Estimated by a model fitted to DFT

4H-CSi, complex formed by a C monovacancy and a Ni-for-C substitution | ML-HSE | binding energy of the complex for Fermi level in the middle of the gap (positive means attraction): 2.48 eV
ferroelectric orthorhombic HfO2, complex formed by a Te-for-O substitution and a Lu-for-Hf substitution | surrogate HSE (remark: shallow levels aren't counted) | trap level E_t − E_v (3+/5+): 0.98 eV